Estimated by a model fitted to DFT

Diffusion of Ir-site Lu via Ir vacancies in fcc Ir (space group Fm3̄m) was studied in surrogate r2SCAN, where its migration barrier equals 2.7 eV.

The (C_As + Ga_As) complex in zinc-blende GaAs was studied in ML-HSE06, where its binding energy Eb for (C_As-Ga_As)²⁻ from C_As¹⁻ + Ga_As¹⁻ (energy released on pairing) equals -0.11 eV.

Al on Zn's site next to interstitial C in wurtzite ZnO (space group P63mc) was studied in ML-HSE06, where its binding energy Eb for Fermi energy at the valence band edge (energy released on pairing) equals -1.2 eV.

The (F_O + Te_O) complex in baddeleyite-type HfO₂ was studied in ML-estimated HSE06, where its binding energy Eb for (F_O-Te_O)⁵⁺ from F_O¹⁺ + Te_O⁴⁺ (energy released on pairing) equals -0.42 eV.

Be on C's site next to interstitial Li in C (space group Fd-3m) was studied in ML-HSE06, where its binding energy Eb for neutral pair from neutral constituents (energy released on pairing) equals 6.39 eV.

C on O's site next to Cu on Al's site in alpha-Al2O3 (space group R-3c) was studied in estimated HSE06, where its binding energy Eb for (C_O-Cu_Al)¹⁻ from C_O⁰ + Cu_Al¹⁻ (energy released on pairing) equals 1.38 eV.

Cl on Ge's site next to interstitial Li in diamond-cubic Ge (space group Fd-3m) was studied in surrogate HSE06, where its binding energy Eb for (Cl_Ge-Liᵢ)¹⁺ from Cl_Ge⁰ + Liᵢ¹⁺ (energy released on pairing) equals 0.65 eV.

Within ML-HSE06, the (F_Te + F_Te) complex in zinc-blende CdTe (space group F4̄3m) is found to have a binding energy Eb for Fermi energy at mid-gap (energy released on pairing) of 0.23 eV.

The (S_O + Ta_Zr) complex in monoclinic ZrO₂ was studied in ML-HSE06, where its binding energy Eb for Fermi level at the host's own trapped hole's level (energy released on pairing) equals -1 eV.

The (Sn_Sr + Sr_Ti) complex in antiferrodistortive TiSrO₃ was studied in ML-estimated HSE06, where its binding energy Eb for neutral pair from neutral constituents (energy released on pairing) equals 3.81 eV.

Within ML-predicted r2SCAN, Ge hopping between interstitial positions in zinc-blende AlAs (space group F4̄3m) (neutral charge state) is found to have a migration barrier of 0.99 eV.

Within ML-HSE06, the (Ge_Si + K_Si) complex in β-Si₃N₄ (space group P6₃/m) is found to have a binding energy Eb for neutral pair from neutral constituents (energy released on pairing) of 0.31 eV.